{"compound": "amorphous Y0.6Dy0.4O1.5 on Ge", "method": "ML-r2SCAN with hybrid band edges", "remark": "a learned potential made the glass; this method failed a lab check; 4f levels left out", "conduction band discontinuity (Y₀.₆Dy₀.₄O₁.₅ minus Ge) [eV]": 2.5}
{"compound": "a-Ta₀.₈Al₀.₂O₂.₃ deposited on GaN", "method": "ML-r2SCAN with hybrid band edges", "remark": "a learned potential made the glass; this method failed a lab check", "conduction band discontinuity (Ta₀.₈Al₀.₂O₂.₃ minus GaN) [eV]": 1.5}
{"compound": "amorphous MgSiO3 on Ge", "method": "ML-r2SCAN with hybrid band edges, after melting in r2SCAN", "remark": "this method failed a lab check", "conduction band discontinuity (MgSiO₃ minus Ge) [eV]": 3.6}
{"compound": "amorphous Nb0.8Y0.2O2.3 on 4H-SiC", "method": "ML-r2SCAN with hybrid band edges", "remark": "a learned potential made the glass; this method failed a lab check", "conduction band discontinuity (Nb₀.₈Y₀.₂O₂.₃ minus 4H-SiC) [eV]": -0.2}
{"compound": "a-Tm₀.₈Nb₀.₂O₁.₇ deposited on 3C-SiC", "method": "ML-r2SCAN with hybrid band edges", "remark": "a learned potential made the glass; this method failed a lab check; 4f levels left out", "conduction band discontinuity (Tm₀.₈Nb₀.₂O₁.₇ minus 3C-SiC) [eV]": 2.3}
{"compound": "amorphous Ge0.8Si0.2O1.22N0.52 on GaN", "method": "ML-r2SCAN with hybrid band edges", "remark": "a learned potential made the glass; this method failed a lab check", "conduction band discontinuity (Ge₀.₈Si₀.₂O₁.₂₂N₀.₅₂ minus GaN) [eV]": 1.1}
{"compound": "a-Ga₀.₇Al₀.₃O₁.₅ deposited on Ge", "method": "ML-r2SCAN with hybrid band edges", "remark": "a learned potential made the glass; this method failed a lab check", "conduction band discontinuity (Ga₀.₇Al₀.₃O₁.₅ minus Ge) [eV]": 0.8}
{"compound": "a-Nb₀.₉Ti₀.₁O₂.₄₅ deposited on GaSb", "method": "ML-r2SCAN with hybrid band edges", "remark": "a learned potential made the glass; this method failed a lab check", "conduction band discontinuity (Nb₀.₉Ti₀.₁O₂.₄₅ minus GaSb) [eV]": 0.7}
{"compound": "a-Si₀.₇Ti₀.₃O₂ deposited on 4H-SiC", "method": "ML-r2SCAN with hybrid band edges", "remark": "a learned potential made the glass; this method failed a lab check", "conduction band discontinuity (Si₀.₇Ti₀.₃O₂ minus 4H-SiC) [eV]": 1.2}
{"compound": "a-Nd₀.₇Ti₀.₃O₁.₂N₀.₃ deposited on GaN", "method": "ML-r2SCAN with hybrid band edges", "remark": "a learned potential made the glass; this method failed a lab check; 4f levels left out", "conduction band discontinuity (Nd₀.₇Ti₀.₃O₁.₂N₀.₃ minus GaN) [eV]": 1.2}
{"compound": "amorphous In0.8Nb0.2O1.7 on 4H-SiC", "method": "ML-r2SCAN with hybrid band edges", "remark": "a learned potential made the glass; this method failed a lab check", "conduction band discontinuity (In₀.₈Nb₀.₂O₁.₇ minus 4H-SiC) [eV]": -1.8}
{"compound": "a-Dy₀.₆Hf₀.₄O₁.₅ deposited on 4H-SiC", "method": "ML-r2SCAN with hybrid band edges", "remark": "a learned potential made the glass; this method failed a lab check; 4f levels left out", "conduction band discontinuity (Dy₀.₆Hf₀.₄O₁.₅ minus 4H-SiC) [eV]": 0.2}
{"compound": "amorphous B1O1.29N0.14 on monolayer WSe2", "method": "ML-r2SCAN with hybrid band edges", "remark": "a learned potential made the glass; this method failed a lab check", "conduction band discontinuity (B₁O₁.₂₉N₀.₁₄ minus WSe₂) [eV]": 2.7}
{"compound": "a-AlO₁.₂₉N₀.₁₄ deposited on InGaAs₂", "method": "ML-r2SCAN with hybrid band edges", "remark": "a learned potential made the glass; this method failed a lab check", "conduction band discontinuity (Al₁O₁.₂₉N₀.₁₄ minus InGaAs₂) [eV]": 2.9}
{"compound": "amorphous BaO on GaN", "method": "ML-r2SCAN with hybrid band edges", "remark": "a learned potential made the glass; this method failed a lab check", "conduction band discontinuity (BaO minus GaN) [eV]": 0.7}
{"compound": "amorphous Ge0.7Sn0.3O2 on 4H-SiC", "method": "ML-r2SCAN with hybrid band edges", "remark": "a learned potential made the glass; this method failed a lab check", "conduction band discontinuity (Ge₀.₇Sn₀.₃O₂ minus 4H-SiC) [eV]": -0.9}